| Compound | Theory | Remark | Work of adhesion (at most twice the metal's surface energy) [J/m²] |
|---|---|---|---|
| Cr (110) on a SrO (110) substrate | ML-r2SCAN+rVV10 | this method failed a lab check | 1.81 |
| Pb (111) on a Ta₂C (011̄1) substrate | ML-r2SCAN+rVV10 | this method failed a lab check | 0.94 |